Compound; Space group; Case; Theory; Remark; Result
YPtSn; No. 9; -; ML-r2SCAN; -; ρ(300 K) 49 uOhm cm
TbBi2O4F; No. 123; Bi antisite on the Tb site; ML-r2SCAN with HSE06 band edges; "further charges may be stable; 4f levels left out"; (+/0) thermodynamic transition level above the valence band edge 0.76 eV
6H-SiC(0001)–TiCu interface; -; -; ML-r2SCAN with HSE06 band edges; this method failed a lab check; Schottky barrier height for electrons 0.94 eV
amorphous Si–P–O–N (31.1 at.% Si, 7.8 at.% P, 20.2 at.% O and 41 at.% N); -; -; ML-r2SCAN+rVV10; a learned potential made the glass; Young's modulus (Y) 190 GPa
magnesium(0001) bonded to N-ended molybdenum mononitride (11−20); -; -; ML-r2SCAN+rVV10; this method failed a lab check; reversible work per unit area to separate the interface into two free surfaces 1.76 J/m2
Ba2ScGaFeO7; P-3m1; -; ML-r2SCAN+U; -; free-carrier plasma frequency 1.22 eV
KAuSc3; No. 107; neutral missing Sc atom, scandium-rich environment; ML-r2SCAN; -; defect formation energy 1.17 eV
C4H4CuN4O6(010) surface; No. 53; -; ML-RPBE; -; DFT-RPBE adsorption energy E_ads of H 0.08 eV